Values estimated by a neural network (not simulated directly)

With ML-r2SCAN with HSE06's shift, we obtain for a-Si–La–O–N (32.6 at.% Si, 3.2 at.% La, 52.6 at.% O and 11.6 at.% N) (remark: a learned potential made the glass; this method failed a lab check) a predicted Tauc bandgap E_g of 5.68 eV.
Calculations on beryllium in copper at 750 K with ML-r²SCAN yield a GB segregation free energy of -0.40 eV.
With ML-HSE, we obtain for SnCdGd7Ra7F41 in Fmm2 a high-frequency dielectric constant of 2.34.
With ML-r2SCAN+rVV10 with HSE06 band edges, we obtain for Se vacancy in Sn2PoSe6 in C2/m (in the growth that favours it most) (remark: further charges may be stable) a defect formation energy at mid-gap of 0.84 eV.
Calculations on the junction between AlGaN (12.5% Al) and CdZnO (6.25% Cd), coherently strained to (0001)-oriented AlN with ML-HSE06+SOC (remark: this method failed a lab check) yield a ΔE_v (Al0.125Ga0.875N relative to Cd0.0625Zn0.9375O) of -0.27 eV.
With ML-r²SCAN, we obtain for the (131) surface of Ba3SrMg3 in Cmmm an electron work function of 2.60 eV.
With ML-r²SCAN, we obtain for Mg2Li5Na3F12 in Pmmn (remark: without LO-TO splitting) an ω_max(Γ) of 577 cm⁻¹.
Calculations on PtZr3O in P6mm with ML-r²SCAN yield a bulk elastic modulus of 164 GPa.